1. Mn2Ni4AlSi (P3m1), (10-10) surface: ML-r2SCAN meta-GGA surface energy 2.05 J/m^2
2. Mg2CuAu9 (P4/mmm, No. 123): ML-r2SCAN meta-GGA estimated VBM–CBM gap 0.00 eV
3. Y2In/ZnS(001) Schottky junction: ML-r2SCAN with HSE06 band edges (remark: this method failed a lab check) φ_Bn 0.74 eV
4. C3H3F3NNaO3S (Pnma, No. 62): ML-HSE06 hybrid DFT estimated VBM–CBM gap 7.64 eV
5. Pb2Pt3O8 (Fm-3m, No. 225): ML-HSE06 hybrid DFT estimated VBM–CBM gap 2.10 eV
6. Ba3ZnRuO7 (I4mm): ML-r2SCAN meta-GGA compression modulus 102 GPa
7. Lu2W2O9 (P-1, No. 2), Va_Lu migration, ion charge: 3, path: the easiest: ML-HSE06 on a learned potential's paths E_m 2.59 eV
8. RaLa2O4 (Pnma, No. 62), Va_Ra migration, ion charge: 2, path: the easiest: ML-r2SCAN on a learned potential's paths E_m 0.76 eV
9. a-YGeTe (atomic ratio Y:Ge:Te = 54:7:39): ML-r2SCAN+rVV10 (remark: a learned potential made the glass) mass density 5.38 g/cm3
10. Pnma MoO3(100) with an I4/mmm Sr2ZnN2(001) overlayer: ML-r2SCAN+rVV10 with HSE06 band edges valence band offset ΔE_v (positive if lower in MoO3) 2.39 eV
11. ZnAlSbTe (C2): ML-r2SCAN and r2SCAN+rVV10 static ε_r 11.4
12. Ca3Si3Bi2B2Te3O24 (P-1, No. 2): ML-r2SCAN0 high-frequency dielectric constant 3.28
13. K2Mg2TeO6 (C2/m, No. 12): ML-HSE06 hybrid DFT estimated VBM–CBM gap 4.98 eV
14. Sr2Cu4Zn5 (C2/m): ML-r2SCAN meta-GGA modulus of rigidity (G) 23.1 GPa
15. Pd4Mg (P321): ML-r2SCAN meta-GGA estimated VBM–CBM gap 0.00 eV
16. NaMg2GaTe4 (Pnma, No. 62), calcium-for-sodium substitution (Ca_Na): ML-HSE06 hybrid DFT (remark: further charges may be stable) (+1/0) charge transition level above the VBM 2.27 eV
17. La2MnIn (Fm-3m, No. 225), (110) face: ML-RPBE RPBE adsorption energy of CO -1.44 eV
18. interface of In0.25Al0.3125Ga0.4375As with In0.875Al0.125P grown on InP(001): ML-HSE06 with spin–orbit coupling (remark: this method failed a lab check) valence band offset ΔE_v (positive if lower in In0.875Al0.125P) 0.41 eV
19. C10H2Cl4F3FrO2 (P-1, No. 2): ML-r2SCAN+rVV10 E_form -0.60 eV per atom
20. Te bilayer (group 64): ML-r2SCAN+rVV10 (remark: this method failed a lab check) work of adhesion 0.352 J/m^2
21. SrYBS4 (C2/m, No. 12), vacant boron site (Va_B), under the most favorable growth conditions for the defect: ML-r2SCAN with HSE06 band edges (remark: further charges may be stable) formation energy ΔE_f with the Fermi level at the center of the bandgap 1.36 eV
22. BaSr7Mn8O24 (P212121): ML-r2SCANh high-frequency dielectric constant 5.86
23. MoMnB4 (Pbam): ML-r2SCAN meta-GGA compression modulus 257 GPa
24. TlSnBr2F (Imm2, No. 44): ML-r2SCAN+rVV10 effective mass (holes) 0.44 m₀
25. Pm-3m BaZrO3(100)/Pnma BiF3(010) interface: ML-r2SCAN+rVV10 (remark: this method failed a lab check) interfacial work of separation 1.32 J/m^2
26. Ba2NbO2(SeO3)2Cl (P21), (001) surface, from the bulk band edges: ML-HSE06 hybrid DFT ionization energy 7.27 eV
27. amorphous As21Ge4Se63S12: ML-r2SCAN+D3 (remark: a learned potential made the glass) estimated E_gap (excl. tail states) 1.72 eV
28. Ba2SrSbN (P4/mmm), (101) surface: ML-DFT (PBEsol) vacuum work function 1.92 eV
29. Li-doped Mo at 650 K: ML-r2SCAN meta-GGA grain boundary segregation free energy -0.58 eV
30. a-Si17.2La11Al8.4O63.4: an ML model of a learned potential mass density 3.75 g/cm3
31. PbI2 monolayer/Pd(100) interface: ML-r2SCAN+rVV10 unrelaxed W_sep 1.61 J/m^2
32. terbium formate (R3m, No. 160), calcium-for-terbium substitution (Ca_Tb): ML-r2SCAN with HSE06 band edges (remark: further charges may be stable; 4f levels left out) (+1/0) charge transition level above the VBM 0.65 eV